# Neural-network predictions for possibly hypothetical materials

compound & theory & remark & formation energy [eV/atom] \\
\hline
amorphous silicon strontium oxynitride (Si$_{0.66}$Sr$_{0.34}$O$_{0.526}$N$_{0.756}$) & ML-r²SCAN+rVV10 & a learned potential made the glass & -1.99 \\
amorphous Ti$_{0.56}$Ta$_{0.29}$La$_{0.15}$O$_{x}$ & ML-r²SCAN+rVV10 & a learned potential made the glass & -3.32 \\
amorphous silicon magnesium lanthanum strontium oxynitride (Si$_{0.74}$Mg$_{0.12}$La$_{0.08}$Sr$_{0.06}$O$_{0.729}$N$_{0.701}$) & ML-r²SCAN+rVV10 & a learned potential made the glass & -2.10 \\
amorphous Hf–Zr–C (39 at.% Hf, 33 at.% Zr and 28 at.% C, ρ = 2.258 g/cm³) & ML-r²SCAN+rVV10 & a learned potential made the glass & -0.28 \\
amorphous B$_{0.49}$Si$_{0.25}$Y$_{0.26}$O$_{x}$ & ML-r²SCAN+rVV10 & a learned potential made the glass & -3.02 \\
amorphous Si41Al34Hf25 oxide & ML-r²SCAN+rVV10 & a learned potential made the glass & -3.21 \\
amorphous Sb34Ge30S30Se6 & ML-r²SCAN+rVV10 & a learned potential made the glass & -0.05 \\
amorphous La$_{0.67}$Mg$_{0.33}$O$_{x}$ & ML-r²SCAN+rVV10 & a learned potential made the glass & -3.39 \\